Note: every value here is a machine-learned estimate of the named method's result; none was calculated or measured. Some random noise has been added.

Applied to Sb(0001) on B-ended aluminium diboride-type ZrB2(0001) with an amount of F equivalent to 1.29 ML where the two meet (remark: this method has passed no lab check, and failed one on pairs that react), ML-predicted r2SCAN+rVV10 gives the relaxed adhesion energy (work per area to split the interface, minimized over which surface keeps the impurity) as about 0.92 J/m2.
Question: For a single Sn vacancy immediately neighbouring the Mn_i defect in litharge-type SnO, what is the binding energy (neutral pair relative to its separate neutral parts, positive if bound) in ML-predicted HSE06? Answer: 2.06 eV.
With ML-predicted r2SCAN, the film-substrate work of separation (including relaxation, with the impurity remaining on the surface where it is more stable) for Co(0001) in contact with rock salt-type BaO(001) across an interface containing an amount of H equivalent to 0.53 ML (remark: not checked against measurements) is 0.6 J/m².
If ML-predicted r2SCAN is used for the Al(111)/B-ended aluminium diboride-type ZrB2(0001) stack with C at a coverage of 0.22 ML between the layers (remark: not checked against measurements), the resulting relaxed separation energy per unit area is 2.45 J/m².
If you need the best-site segregation energy for one Hf atom in an interstitial position at the interface of Si(111) with an overlayer of YPb2 (relaxed from COD 1523371) (remark: an idealized interface), ML-predicted r2SCAN gives about -2.3 eV.
In ML-predicted HSE06, the pair dissociation energy (energy needed to split the neutral pair into isolated neutral defects) associated with α-Al2O3 containing a single Sb atom replacing Al and one Sb atom in place of a host O atom as nearest neighbours is about 5.2 eV.
Evaluating the neutral binding energy (referenced to the two isolated neutral defects, positive if pairing is favoured) for a complex of substitutional As on the Hf site and interstitial C at nearest-neighbour separation in HfZrO4 (Pc) with ML-predicted HSE06 gives 4.49 eV.
For InGaZnO4 with interstitial Hf sitting right next to a single S atom replacing O (remark: all defects neutral), we find the ML-predicted HSE06 binding energy to be -0.08 eV.
The short answer is that the ML-predicted r2SCAN segregation energy per atom (most stable interface position minus a position inside the semiconductor) for Te occupying one Si site at the interface of ErS (relaxed from COD 1527342) on Si(111) (remark: an idealized interface) is about -2.5 eV.
What does ML-predicted HSE06 give for the neutral binding energy (referenced to the two isolated neutral defects, positive if pairing is favoured) of the Co adatom immediately neighbouring the Hf_Mo substitutional defect in monolayer MoSe2? 1.84 eV.
With the ML-predicted HSE06 functional, the neutral-pair binding energy for a single Li atom replacing Ga and H on the N sublattice on neighbouring sites in GaN works out to 2.4 eV.
Question: For Ni at an interstitial site in the first coordination shell of the Ga-on-Zr substitution in monoclinic ZrO2, what is the neutral complex binding energy in ML-predicted HSE06? Answer: about 4.7 eV.
Property: segregation energy (minimum dopant energy over interface sites minus its energy within the semiconductor); system: a substitutional Se atom placed at the Ni-on-Si(001) interface (remark: an idealized interface); ML-predicted r2SCAN value: -2.0 eV.
